# Approximate values from a learned model for materials that may not exist (not first-principles results)

ML-RPBE run on monoclinic Co3Sn5Ge (10-1) [C2/m] finished: RPBE ΔE_ads(*H) = 0.0 eV
an ML model of the study of adsorption in HSE06 (starting from r²SCAN+rVV10's structures) run on tetragonal ScRuSn (001) [I4/mmm] finished: ΔE_O* (HSE06) = 0.1 eV
ML-RPBE run on MgTa3Sn3Ru6 [P-3c1], (10-10) surface finished: RPBE E_ad(CO) = -1.8 eV
ML-RPBE run on tetragonal Ca2Zn5As2 (102) [P4/mmm] finished: RPBE E_ad(OH) = -1.1 eV